Machine-learning estimates for real and hypothetical materials

With ML-r2SCAN with HSE06 band edges, we obtain for Mg on Cu's site in CuCdGaS3 (space group Cm) (in the growth that favours it most) (remark: further charges may be stable) an E_form (E_F at midgap) of 0.16 eV.